A fitted model's guesses for real and hypothetical materials (not first-principles results)

With ML-r²SCAN+rVV10 with HSE06 band edges, we obtain for ScS(100) on Sc4C3(100) (remark: this method failed a lab check) an n-type barrier height of 0.60 eV.
With ML-r²SCAN+rVV10 with HSE06 band edges, we obtain for P4/mmm MnPd(001) on Amm2 BaTiO3(100) (remark: this method failed a lab check) an n-type barrier height of 0.27 eV.
Calculations on WB2(0001) on InF3(10-14) with ML-r²SCAN+rVV10 with HSE06 band edges (remark: this method failed a lab check) yield an n-type barrier height of 0.87 eV.
With ML-r²SCAN+rVV10 with HSE06 band edges, we obtain for Co2FeAl(100) on Bi4Ge3O12(100) (remark: this method failed a lab check) an n-type barrier height of 2.02 eV.
Calculations on LaPt2(100) on ilmenite-type CaSnO3(10-14) with ML-r²SCAN+rVV10 with HSE06 band edges (remark: this method failed a lab check) yield an n-type barrier height of 0.56 eV.
Calculations on I4/mcm Ta2B(101) on I-42m Cu2ZnGeS4(001) with ML-r²SCAN+rVV10 with HSE06 band edges (remark: this method failed a lab check) yield an n-type barrier height of 0.88 eV.
Calculations on Fm-3m CoSi2(110) on P42/mnm SnO2(101) with ML-r²SCAN+rVV10 with HSE06 band edges (remark: this method failed a lab check) yield an n-type barrier height of -0.12 eV.
Calculations on I4/mcm Ta2Si(112) on R-3m CdCl2(0001) with ML-r²SCAN+rVV10 with HSE06 band edges (remark: this method failed a lab check) yield an n-type barrier height of 0.30 eV.
With ML-r²SCAN+rVV10 with HSE06 band edges, we obtain for Fm-3m VN(100) on I-42d CuBSe2(110) (remark: this method failed a lab check) an n-type barrier height of 1.10 eV.
Calculations on P63/mmc Ti3Al(0001) on Pnma ScAlO3(100) with ML-r²SCAN+rVV10 with HSE06 band edges (remark: this method failed a lab check) yield an n-type barrier height of 1.83 eV.
With ML-r²SCAN+rVV10 with HSE06 band edges, we obtain for Ta2N(0001) on CuAlTe2(110) (remark: this method failed a lab check) an n-type barrier height of 1.13 eV.
With ML-r²SCAN+rVV10 with HSE06 band edges, we obtain for TiB2(10-12) on K2PtCl4(111) (remark: this method failed a lab check) an n-type barrier height of 0.70 eV.